Estimated by a model fitted to DFT

With estimated r2SCAN+rVV10, we obtain for R-3m YOF(01-12) on Pnma SnS(100) a separation work of 0.45 J/m2. With estimated r2SCAN+rVV10, we obtain for the TiRe(110) [Pm-3m]/hafnium silicate (110) [I41/amd] interface (remark: this method failed a lab check: work of separation) a separation work of 1.79 J/m2. With estimated r2SCAN+rVV10, we obtain for the magnesium diboride (10-11) [P6/mmm]/iron monosilicide (110) [P213] interface (remark: this method failed a lab check: work of separation) a separation work of 2.63 J/m2. With estimated r2SCAN+rVV10, we obtain for P-3m1 Ag2F(01-11) on P63/mmc Ti(10-11) a separation work of 3.86 J/m2. Calculations on the SrPd5(0001) [P6/mmm]/aluminum fluoride (0001) [R-3c] interface with estimated r2SCAN+rVV10 (remark: this method failed a lab check: work of separation) yield a separation work of 0.84 J/m2. Calculations on the platinum digermanide (010) [Pnnm]/krypton difluoride (112) [I4/mmm] interface with estimated r2SCAN+rVV10 (remark: this method failed a lab check: work of separation) yield a separation work of 3.54 J/m2. Calculations on the InGaP2(100) [P-4m2] [zincblende (110)]/rubidium hexachlorostannate (110) [Fm-3m] interface with estimated r2SCAN+rVV10 yield a separation work of 0.24 J/m2. Calculations on the lanthanum oxysulfide (01-11) [P-3m1]/calcium stannate (01-12) [R-3] interface with estimated r2SCAN+rVV10 yield a separation work of 1.18 J/m2. With estimated r2SCAN+rVV10, we obtain for P42/mnm V8N(100) on P-3m1 BaMg2As2(10-11) (remark: this method failed a lab check: work of separation) a separation work of 1.79 J/m2. With estimated r2SCAN+rVV10, we obtain for the Ti3AlC(110) [Pm-3m]/vanadium diboride (10-11) [P6/mmm] interface a separation work of 4.56 J/m2. Calculations on the aluminum phosphide (110) [F-43m]/zinc fluoride (100) [P42/mnm] interface with estimated r2SCAN+rVV10 yield a separation work of 1.65 J/m2. With estimated r2SCAN+rVV10, we obtain for the tantalum disilicide (0001) [P6422]/TiIr3(111) [Pm-3m] interface a separation work of 5.51 J/m2. With estimated r2SCAN+rVV10, we obtain for the Ta5B6(010) [Cmmm]/platinum(II) sulfide (101) [P42/mmc] interface (remark: this method failed a lab check: work of separation) a separation work of 2.47 J/m2. With estimated r2SCAN+rVV10, we obtain for the platinum digermanide (110) [Pnnm]/ruthenium aluminide (111) [Pm-3m] interface a separation work of 4.2 J/m2. With estimated r2SCAN+rVV10, we obtain for the Cu3Au(100) [Pm-3m]/NbIr(101) [P4/mmm] interface a separation work of 3.83 J/m2. With estimated r2SCAN+rVV10, we obtain for the dihafnium silicide (001) [I4/mcm]/zirconia(11-1) [P21/c] interface (remark: this method failed a lab check: work of separation) a separation work of 2.63 J/m2.